1. orthorhombic BaCa$_2$ZnS$_4$ (space group Cmcm, No. 63): ML-r2SCAN m$_e$*[001] 0.97 m_e